A fitted model's guesses for materials that may not exist.

Rb2MnSnS4 [I-4] by ML-HSE06 -> predicted band gap 2.9 eV
Zr₃InSb₂ [Immm] by ML-r²SCAN -> plasma frequency 3.5 eV
Rb2Sc2SnSeS7 [Cm] by ML-r2SCAN+rVV10 -> mean electron mass 0.7 m_e
VB₂/β-Ga₂O₃(100) Schottky contact by ML-r²SCAN -> interface energy 1.5 J/m²
Ba₃Fe₄Ge₄(010) surface [Immm] by ML-r²SCAN -> work function 2.7 eV
Y₈Fe₅ [P2₁/c], neutral Fe-site vacancy (V_Fe), Fe-rich by ML-r²SCAN -> defect formation energy 0.5 eV
Pd₅Be₃Sb [Cmmm] by ML-r2SCAN+rVV10 -> bulk modulus 165 GPa
Ca₂HfSnN₄ [P2/m], N-site vacancy (V_N) by ML-HSE06 (remark: further charges may be stable) -> transition level above valence band (0/-1) 2.2 eV
glassy titanium tantalum niobium oxide (Ti₀.₄₆Ta₀.₄₅Nb₀.₀₉O₂.₂₇) by ML-r²SCAN (remark: a learned potential made the glass) -> static dielectric constant 24
KPtS₂ [I4/mmm] by ML-r2SCAN+rVV10 -> energy of formation -0.7 eV/atom
TiN(001) on LaB6(111) (calcium hexaboride structure) by ML-r2SCAN+rVV10 (remark: this method failed a lab check) -> work of separation 1.2 J/m²
Pd(001) on MgF2(101) (rutile structure) by ML-r2SCAN+rVV10 with HSE06 band edges -> electron barrier 3.8 eV
Eu₃TcO₆ [R3̄] by ML-r2SCAN, quasi-harmonic to first order -> mean linear thermal expansion at 300 K by r2SCAN 8 10⁻⁶/K
Nb₃Rh(321) surface [Pm3̄n] by ML-r²SCAN -> surface energy 2.7 J/m2
orthorhombic Fe₃Al₂Si₄(001)/zircon-type HfSiO₄(110) stack by ML-r2SCAN+rVV10 (remark: this method failed a lab check) -> work of separation 1.4 J/m²
glassy aluminum niobium oxide (Al₀.₆₃Nb₀.₃₇O₁.₈₇) by ML-r2SCAN+rVV10 (remark: a learned potential made the glass) -> formation energy -3.1 eV/atom
RbTb₂CuSe₄(130) surface [Cmcm] by ML-r²SCAN (remark: 4f levels left out) -> ionization energy 4.4 eV
RbTl3Li12Si4O16 [I4/m], (001) surface by ML-PBEsol -> ionization energy 4.8 eV
Cu(001) in contact with CaF₂(110) by ML-r2SCAN+rVV10 with HSE06 band edges -> electron barrier 4.2 eV
Ba₃Zr₄NiTeO₁₄ [P1̄] by ML-HSE06 -> electronic permittivity 4.0
TiVSb [I4/mmm] by ML-r²SCAN -> plasma frequency 2.6 eV
TiIn4Ir2Rh [P-3m1] by ML-r²SCAN -> energy of formation -0.4 eV/atom
SrMg₂Bi₂ [P3̄m1], substitutional Al on the Mg site (Al_Mg), in the growth that favours it most by ML-r2SCAN+rVV10 with HSE06 band edges (remark: further charges may be stable) -> formation energy with Fermi level in mid gap 0.5 eV
crystalline OsTa in contact with a-ZrO₂ by ML-r²SCAN (remark: a learned potential made the glass) -> unrelaxed work of separation 4.0 J/m²